Surrogate-model predictions

compound	method	remark	work of separation [J/m²]
cubic LaPd3(100) on top of tetragonal Mo2N(001)	surrogate r2SCAN+rVV10	-	3.5
hexagonal V2GaC(0001) on top of SiO2(100) [P4_12_12]	surrogate r2SCAN+rVV10	this method failed a lab check: work of separation	3.2